Surrogate-model predictions

{"formula": "ferroelectric orthorhombic hafnia", "case": "Mo–Lu defect pair (Mo_Hf–Lu_Hf)", "xc": "surrogate HSE", "complex binding energy (Fermi energy at mid-gap, energy released on pairing) [eV]": 0.27}
{"formula": "zincblende gallium arsenide", "case": "F–C defect pair (F_As–C_As)", "xc": "surrogate HSE", "complex binding energy (Fermi energy at the conduction band edge, energy released on pairing) [eV]": 0.11}
{"formula": "TiN (titanium nitride)", "sg": "Fm-3m, #225", "case": "V_N-mediated Al_N diffusion, rock-salt", "xc": "estimated r²SCAN", "migration barrier [eV]": 4.01}
{"formula": "α-aluminum oxide", "case": "K–Br defect pair (K_i–Br_O)", "xc": "ML-estimated HSE", "complex binding energy (neutral defects, energy released on pairing) [eV]": 2.08}
{"formula": "SiC (silicon carbide)", "sg": "P6_3mc, #186", "case": "interstitial Co (Co_i) diffusion, 4H, +1 charge state", "xc": "ML-estimated r²SCAN", "migration barrier [eV]": 2.18}
{"formula": "rocksalt magnesium oxide", "case": "vacancy–As defect pair (V_O–As_O)", "xc": "surrogate HSE", "complex binding energy (Fermi energy at the conduction band edge, energy released on pairing) [eV]": 0.61}
{"formula": "cubic indium(III) oxide", "case": "Si–Li defect pair (Si_O–Li_In)", "xc": "surrogate HSE", "complex binding energy (Fermi level at the host's own trapped hole's level, energy released on pairing) [eV]": 3.18}
{"formula": "diamond cubic silicon", "sg": "Fd-3m, #227", "case": "Cr–Cl defect pair (Cr_i–Cl_i)", "xc": "ML-estimated HSE", "complex binding energy (Fermi energy at mid-gap, energy released on pairing) [eV]": 0.43}